Output of a DFT surrogate for possibly hypothetical materials (not first-principles results)

1. Ni2PtUO8 (space group Cmmm): ML-r2SCAN+U ΔEf -1.61 eV/atom
2. LaIrCuGa (space group F-43m): ML-HSE06 estimated bandgap 0.00 eV